Values estimated by a neural network for real and hypothetical materials.

[ML-r2SCAN meta-GGA] Sr3Au8Ge3 (Pnnm): hydrostatic bulk modulus = 77 GPa
[ML-r2SCAN meta-GGA] Cu1 Ga4 Ir4 Mg5 Sc2 (P-3m1): spectral width of the hyperbolic regime = 0.000 eV
[ML-HSE06 hybrid DFT] Fe1 O6 Sb1 Zn2 (R3): n = 2.11
[ML-r2SCAN meta-GGA] TlLaO3 (P63cm): electron DOS mass m_de = 0.43 m_0
[ML-r2SCAN+U] Ba3 Hf2 Na1 O9 (C2/m): electron DOS mass m_de = 4.2 m_0
[ML-r2SCAN meta-GGA] La1 Sr7 (Fm-3m): elastic modulus (E) = 18.4 GPa
[ML-r2SCAN+U and HSE06] ordered NdSi0.5Ge0.5BO5 (P63): highest LO frequency of the IR-active modes = 1226 cm^-1
[ML-DD-RSH-CAM] Bi1 Cl1 O1 (P4/nmm), antisite oxygen on the chlorine sublattice (remark: further charges may be stable): E_c − ε(+1/0) = 2.92 eV
[ML-r2SCAN meta-GGA] Ca2 Ni9 Zn8 (R-3m): C11 = 207 GPa
[ML-r2SCAN+U] Co1 O3 Ti1 (Cmcm), at 300 kelvin: C_V/V = 2.54 MJ/(m³ K)
[ML-r2SCAN+rVV10] tetragonal ZrO2(100) on top of cubic InP(100), fit 2: minimum distance across the interface d_min = 2.08 angstrom
[ML-r2SCAN meta-GGA] Ir1 Pd1 Sb2 Sr2 (P-6m2): CIELAB lightness L* = 72.0
[ML-r2SCAN+rVV10] Fm-3m YSe(100) on C2/m TiO(20-1): work function difference (YSe minus TiO) = -0.01 eV
[ML-r2SCAN+rVV10] La12HfCoSb3P3S9 (R-3m): C44 = 56.5 GPa
[ML-r2SCAN meta-GGA] Al4 Cr1 Ga8 Ti6 Zn5 (P-42m): interband part of Im ε(ω) at a photon energy of 1.5 eV = 24.4
[ML-r2SCAN+rVV10] Fm-3m Cu(100) on P63/mmc MoSe2(0001): interface dipole Δ = 0.16 eV
[ML-r2SCAN meta-GGA] Ag1 Au1 Ca6 Pd2 (P21/c): vibrational free energy F_vib at T = 298 K = -52 meV/atom
[ML-r2SCAN meta-GGA] Ca1 F4 Zn1 (I41/amd): valence-band separation E_v1 − E_v2 = 0.004 eV
[ML-r2SCAN meta-GGA] Ag1 Au2 Ce1 Ga1 (C2): figure of merit ρ_0λ = 16.6 ×10⁻¹⁶ Ω m²
[ML-r2SCAN meta-GGA] In1 Mg1 O2 (Fm-3m): 550 nm reflectance = 17.6 %
[ML-r2SCAN+rVV10] Pnma Cr3C(010) on Cmcm ScGe(111): work function difference (Cr3C minus ScGe) = 0.51 eV
[ML-r2SCAN meta-GGA] As12 Ca8 Ga12 Ge1 Ir4 Mn3 (P-4m2): position of the reflectivity dip = 552 nm
[ML-r2SCAN with HSE06 band edges] Bi2 O3 (Pccn), gallium-for-bismuth substitution, defect formation energy minimized over growth conditions (remark: further charges may be stable): defect formation energy at the valence band maximum (q = -1) = 4.55 eV
[ML-r2SCAN+rVV10] Ac1 Br6 Na2 Rb1 (R3): crystal density = 3.92 g/cm^3
[ML-r2SCAN+rVV10] cubic MgAg(100) on top of cubic PbS(100): minimum distance across the interface d_min = 2.51 angstrom
[ML-r2SCAN meta-GGA] O4 Sb1 Tb1 (I41/amd): average LO phonon energy = 58.4 meV
[ML-r2SCAN meta-GGA] Ba8 Co1 Ni2 Rh1 (P2/m): T_MFA = 100 K
[ML-r2SCAN meta-GGA] LaCuIO6 (C2): energy separation to the next valence band of the same spin = 0.664 eV
[ML-r2SCAN meta-GGA] Au1 Ni1 Sn1 (Pnma): CIELAB lightness L* = 78.9
[ML-r2SCAN meta-GGA] F5 Mg1 Rb1 Tl2 (Immm): predicted direct band gap with SOC = 3.94 eV
[ML-HSE06 hybrid DFT] PbBiO(PO4) (C2/m): optical polarizability = 14.5 Å³ per formula unit
[ML-r2SCAN meta-GGA] B4 Mg2 Ta1 (R-3m): unscreened intraband plasma energy = 4.84 eV